Machine-learning estimates, not calculations

Pm-3m Mg3NF3(100) on Fmmm Rb2P3(001) by ML-predicted r2SCAN+rVV10 → interface separation energy 0.36 J m-2
cubic Au(111) on a hexagonal SrPd5(10-10) substrate by ML-predicted r2SCAN+rVV10 → interface separation energy 2.59 J m-2
tetragonal YVO4(110) on a tetragonal Sr4As2O(001) substrate by ML-predicted r2SCAN+rVV10 → interface separation energy 0.77 J m-2
orthorhombic Ag3Sn(001) on a monoclinic Ni5Ge3(100) substrate by ML-predicted r2SCAN+rVV10 → interface separation energy 2.34 J m-2